Properties predicted by machine learning for known or invented materials:

We ran ML-r2SCAN+rVV10 on rhombohedral Ti2As3 (space group R-3m) and found that its states at Fermi level with spin-orbit coupling is 0.429 per eV per atom.